Machine-learning estimates, not calculations

formula  symmetry  system  functional  remark  result
α-Al2O3  R-3c  Hf on Al's site next to Mn on Al's site  ML-predicted HSE06  shallow levels aren't counted  transition level ε(+2/+1) measured from the VBM 1.66 eV
zinc-blende GaAs  F-43m  Y on Ga's site next to interstitial Li  ML-HSE06  -  association energy (neutral pair from neutral constituents, energy cost of separating the pair) 0.1 eV
alpha-quartz O₂Si  -  Na–Sc complex (Naᵢ–Sc(Si))  ML-estimated HSE06  -  association energy (neutral pair from neutral constituents, energy cost of separating the pair) 7.32 eV
HfO2  Pca21  W migration by the interstitial mechanism, polar orthorhombic, charge +3  surrogate HSE06  -  migration barrier 3.19 eV
S₂W  P6₃/mmc  interstitial Ta (Taᵢ) diffusion, bulk 2H, singly positive  ML-r²SCAN  -  migration barrier 1.47 eV
O₂Ti  P4₂/mnm  interstitial H (Hᵢ) diffusion, rutile, singly negative  ML-estimated r²SCAN  -  migration barrier 0.94 eV
HfZrO4  Pc  N on O's site next to interstitial Mn, an ordered alloy  ML-predicted HSE06  -  association energy (N(O)⁰ + Mnᵢ⁺³ ⇌ (N(O)-Mnᵢ)⁺³, energy cost of separating the pair) 1.57 eV
GaInO₄Zn  P2/m  Si–As complex (Si(Ga)–As(Zn)), long-range-ordered alloy  ML-estimated HSE06  shallow levels aren't counted  transition level ε(+4/+3) measured from the VBM 1.41 eV
GaP  F4̄3m  interstitial Be (Beᵢ) diffusion, zinc-blende, doubly positive  ML-estimated r²SCAN  -  migration barrier 0.81 eV
rock-salt MgO  -  Mn–Na complex (Mnᵢ–Na(Mg))  ML-predicted HSE06  shallow levels aren't counted  transition level ε(+1/0) measured from the VBM 3.6 eV
alpha-quartz GeO₂  -  germanium divacancy (V(Ge)–V(Ge))  ML-HSE06  shallow levels aren't counted  transition level ε(-2/-4) measured down from the CBM 0.78 eV
monoclinic O₂Zr  -  Be–K complex (Beᵢ–K(Zr))  ML-predicted HSE06  -  association energy (K(Zr)⁻³ + Beᵢ⁰ ⇌ (K(Zr)-Beᵢ)⁻³, energy cost of separating the pair) 0.54 eV
CuAu-I ordered InGaAs2  P-4m2  interstitial H next to interstitial Li, an ordered alloy  surrogate HSE06  shallow levels aren't counted  transition level ε(+2/0) measured from the VBM 0.5 eV
β-Ga2O3  C2/m  Ca on Ga's site next to Mg on Ga's site  ML-HSE06  shallow levels aren't counted  transition level ε(-1/-2) measured from the VBM 1.47 eV
alpha-GaN  -  N–Li complex (Nᵢ–Liᵢ)  ML-estimated HSE06  -  association energy (Liᵢ⁺¹ + Nᵢ⁺¹ ⇌ (Liᵢ-Nᵢ)⁺², energy cost of separating the pair) -0.36 eV
bixbyite In2O3  Ia-3  Be on In's site next to Cl on O's site  surrogate HSE06  -  association energy (Be(In)⁻¹ + Cl(O)⁺¹ ⇌ (Be(In)-Cl(O))⁰, energy cost of separating the pair) 1.37 eV
diamond-cubic Ge  Fd3̄m  Mn–As complex (Mnᵢ–As(Ge))  estimated HSE06  -  association energy (E_F at the CBM, energy cost of separating the pair) 0.3 eV
β-Si3N4  P63/m  C on Si's site next to C on Si's site  ML-estimated HSE06  -  association energy (C(Si)⁰ + C(Si)⁺¹ ⇌ (C(Si)-C(Si))⁺¹, energy cost of separating the pair) 1.36 eV
zinc-blende InP  F4̄3m  Sc–C complex (Sc(In)–C(P))  estimated HSE06  -  association energy (E_F at midgap, energy cost of separating the pair) -0.03 eV
CaF₂  Fm3̄m  interstitial Mo (Moᵢ) diffusion, fluorite-type, net charge +4  surrogate r²SCAN  -  migration barrier 2.53 eV
diamond cubic Si  Fd3̄m  Cr–Be complex (Crᵢ–Be(Si))  ML-HSE06  shallow levels aren't counted  transition level ε(0/-1) measured from the VBM 0.46 eV
zinc-blende CdTe  -  Sn–Nb complex (Sn(Cd)–Nb(Cd))  ML-HSE06  -  association energy (neutral pair from neutral constituents, energy cost of separating the pair) 0.04 eV
4H-CSi  -  Cu–Be complex (Cu(Si)–Be(Si))  estimated HSE06  shallow levels aren't counted  transition level ε(-1/-2) measured from the VBM 1.06 eV
sinoite (N₂OSi₂)  -  Co–Nb complex (Coᵢ–Nb(Si))  ML-estimated HSE06  shallow levels aren't counted  transition level ε(+3/+2) measured from the VBM 0.46 eV